These calculated values have been blurred a little, so none is exact

- BN in F-43m, -1 state of Au_int, zinc-blende: approximate r2SCAN migration barrier (in all three dimensions) 5.14 eV